Learned estimates of DFT results for possibly hypothetical materials (not first-principles results).

With ML-DFT (r2SCAN), we obtain for the ThMoB2 (0 1 1) surface (Pnma, #62) a surface formation energy of 2.01 J m⁻².
With ML-hybrid DFT (HSE06), we obtain for Si3GeN8O28 (R3c) an estimated band gap of 4.76 eV.
With ML-r2SCAN+rVV10, we obtain for Bi4O4F3Cl (Amm2) a mean κ_lat at 300 K with no phonon–isotope scattering (r2SCAN phonon BTE) of 2.24 W/(m K).
Calculations on VO(SO4)·6H2O (P-1, #2) with ML-r2SCAN+U yield an electron band mass of 19.8 m_0.